ML-r²SCAN predicts that Mg₈MnGa₃W₄O₁₆ (space group Pmn2₁) has a hole mass (along c) of 7 m_e.